Estimated by a model fitted to DFT

Compound; Functional; Remark; Work of separation [J/m²]
rhombohedral RbLuSe2(10-14)/cubic indium phosphide (110); ML-predicted r²SCAN+rVV10; -; 0.7
orthorhombic Ta5B6(010)/cubic boron phosphide (100); ML-predicted r²SCAN+rVV10; this method failed a lab check: work of separation; 4.5
cubic NiMnSb(110)/cubic magnesium stannide (111); ML-predicted r²SCAN+rVV10; this method failed a lab check: work of separation; 1.2
orthorhombic titanium monoboride (101)/cubic thorium(111); ML-predicted r²SCAN+rVV10; -; 3.2
tetragonal germanium dioxide (101)/rhombohedral SmSI(0001); ML-predicted r²SCAN+rVV10; -; 0.2
tetragonal Zr9S2(001)/cubic MgCu2(100); ML-predicted r²SCAN+rVV10; -; 3.2
P4/mmm MnPt(110) on Pmn21 AgCu2PS4(010); ML-predicted r²SCAN+rVV10; this method failed a lab check: work of separation; 1.6
cubic LuIr2(100)/cubic rubidium germanium iodide (100); ML-predicted r²SCAN+rVV10; this method failed a lab check: work of separation; 1.8
tetragonal chromium dioxide (110)/monoclinic Pt6Si5(001); ML-predicted r²SCAN+rVV10; -; 3
P-6m2 ZrTe(10-10) on I-4 ZnGa2Se4(100); ML-predicted r²SCAN+rVV10; this method failed a lab check: work of separation; 0.2
P63/mmc Ti(10-10) on P63/mmc SrCuAs(10-10); ML-predicted r²SCAN+rVV10; this method failed a lab check: work of separation; 2.1
tetragonal AgLaOS(102)/orthorhombic calcium chloride (010); ML-predicted r²SCAN+rVV10; -; 0.7
tetragonal dimolybdenum nitride (101)/cubic calcium(111); ML-predicted r²SCAN+rVV10; -; 2.5
orthorhombic copper monotelluride (001)/hexagonal niobium nitride (10-11); ML-predicted r²SCAN+rVV10; -; 2
rhombohedral cesium dichloroiodide (10-11)/tetragonal Bi2OS2(001); ML-predicted r²SCAN+rVV10; -; 0.3
Fm-3m Co(110) on Fd-3m LuIr2(110); ML-predicted r²SCAN+rVV10; -; 4
cobalt aluminide (110)/calcium tungstate (112) (scheelite structure); ML-predicted r²SCAN+rVV10; this method failed a lab check: a work of adhesion's change between two substrates; 0.8
bismuth(0001)/boron nitride (110) (zinc blende structure); ML-predicted r²SCAN+rVV10; this method failed its lab check; 0.5
Pm-3m ScF3(110) on I-42d CuInS2(110); ML-predicted r²SCAN+rVV10; -; 1.1
hexagonal PtSb(10-10)/cubic nickel(111); ML-predicted r²SCAN+rVV10; -; 2.4
Pna21 CdP2(100) on Fm-3m KBr(100); ML-predicted r²SCAN+rVV10; -; 0.3
cubic MgAg(100)/tetragonal copper gallium diselenide (110); ML-predicted r²SCAN+rVV10; this method failed a lab check: work of separation; 1.2
Fm-3m ThGe(100) on R-3m PtCoO2(01-12); ML-predicted r²SCAN+rVV10; -; 2.4
orthorhombic zirconium disilicide (001)/hexagonal NbAu2(10-10); ML-predicted r²SCAN+rVV10; -; 3.7
tetragonal MnIr(101)/cubic trivanadium silicide (100); ML-predicted r²SCAN+rVV10; -; 4.5
Fd-3m HfMo2(110) on C2221 BaNb2O6(010); ML-predicted r²SCAN+rVV10; this method failed a lab check: work of separation; 2.3
P4/nmm ThOTe(001) on P-3m1 SrMg2Sb2(0001); ML-predicted r²SCAN+rVV10; -; 0.4
Cmcm CrB(021) on Pm-3m HfRu(110); ML-predicted r²SCAN+rVV10; -; 5.1
cubic trimolybdenum silicide (111)/hexagonal nickel antimonide (0001); ML-predicted r²SCAN+rVV10; -; 4.8
cubic calcium(100)/monoclinic strontium dialuminate (110); ML-predicted r²SCAN+rVV10; this method failed a lab check: work of separation; 1.7
tantalum nitride (10-10) (P-6m2)/cubic yttrium hexaboride (111); ML-predicted r²SCAN+rVV10; -; 1.7
cubic gold(110)/tetragonal Ba2ZrO4(110); ML-predicted r²SCAN+rVV10; this method failed a lab check: work of separation; 0.9